Surrogate-model predictions

ML-estimated r²SCAN+rVV10 gives a tetragonal Zr3Te(100)/cubic AlAs(100) junction (remark: this method failed a lab check: work of separation) a work of separation (WoS) of 2.8 J/m^2.